Machine-learning estimates, not calculations

- SnO$_2$ (space group P4$_2$/mnm, no. 136), interstitial Zr diffusion, rutile, 2+ charge state: surrogate r2SCAN meta-GGA migration barrier 1.51 eV